According to ML-r2SCAN, Gd<sub>3</sub>ZnSiS<sub>7</sub> (space group P6<sub>3</sub>) (at 300 K) has a cutoff frequency for 50% of the phonon heat transport of 34.6 cm-1.
At the ML-r2SCAN level, ordered Cd<sub>0.0625</sub>Zn<sub>0.9375</sub>O (space group Cm) (at 300 K) shows a cutoff frequency for 50% of the phonon heat transport of 57.1 cm-1.
According to ML-r2SCAN, Ta3O7Cl (space group P-1) (at 300 K) has a cutoff frequency for 50% of the phonon heat transport of 66.4 cm-1.
At the ML-r2SCAN level, BaMoN<sub>3</sub> (space group P1) (at 300 K) shows a cutoff frequency for 50% of the phonon heat transport of 55.5 cm-1.
At the ML-r2SCAN+U level, AlLiO<sub>4</sub> (space group C2/m) (at 300 K) shows a cutoff frequency for 50% of the phonon heat transport of 131 cm-1.
At the ML-r2SCAN level, Ga2SeS2 (space group Cc) (at 300 K) shows a cutoff frequency for 50% of the phonon heat transport of 39.6 cm-1.
According to ML-r2SCAN+U, MnPbF<sub>6</sub> (space group R-3) (at 300 K) has a cutoff frequency for 50% of the phonon heat transport of 40.5 cm-1.
According to ML-r2SCAN, ZrZnInSi<sub>4</sub>Mo<sub>6</sub>S<sub>16</sub> (space group P-1) (at 300 K) has a cutoff frequency for 50% of the phonon heat transport of 57.3 cm-1.
At the ML-r2SCAN level, La<sub>2</sub>MgSnO<sub>6</sub> (space group R-3) (at 300 K) shows a cutoff frequency for 50% of the phonon heat transport of 84.2 cm-1.
According to ML-r2SCAN+U, MgTiO(PO<sub>4</sub>) (space group P-62m) (at 300 K) has a cutoff frequency for 50% of the phonon heat transport of 93 cm-1.
According to ML-r2SCAN, ZnLa<sub>2</sub>O<sub>4</sub> (space group P1) (at 300 K) has a cutoff frequency for 50% of the phonon heat transport of 41.7 cm-1.
At the ML-r2SCAN level, Ba3ScHO4 (space group Pnma) (at 300 K) shows a cutoff frequency for 50% of the phonon heat transport of 40.1 cm-1.